Estimates, from a fitted model

For each compound: ML-estimated formation enthalpy [eV/at.]; ML-estimated atomic volume Ω [Å³]
Ac1 Ag3 Cl6: -1.52 25.2
UAl$_{2}$ (uranium dialuminide): -0.31 19.94
F6K2Th: -3.86 15.72
Ca3URu3O12: -2.39 12.40
O15 Th8: -4.26 14.68
H10 Hf1 O15 U2 Zn2: -1.96 10.45
monoclinic O6 Si2 Th1 (C2/m): -3.50 13.28
Ni1 O4 U1: -2.61 12.05
trigonal Th$_{2}$C$_{3}$ (thorium sesquicarbide) (P$\bar{3}$m1): -0.47 16.39
monoclinic O5 Pa1 (C2/c): -2.67 14.52
Ac2 Cl1 Eu1 O4: -3.54 18.40
K2NaPuCl6: -2.32 29.6
Cs2LiPuCl6: -2.38 30.0
Np$_{0.9}$Tm$_{0.1}$C$_{0.99}$: -0.34 16.10
Cs1 O3 U1: -3.16 17.26
LiUSe3: -1.37 24.0
NpI4: -1.12 39.9
Na2Pu: 0.09 36.7
ThCl (thorium monochloride): -1.69 25.8
PaF$_{5}$ (protactinium pentafluoride): -3.88 15.37
O4 U1 Zn1: -2.77 12.89
Cd1 Se4 U1: -0.98 25.8
O6 Pu1 Ti2: -3.38 11.98
ThTe$_{2}$ (thorium ditelluride): -1.40 30.8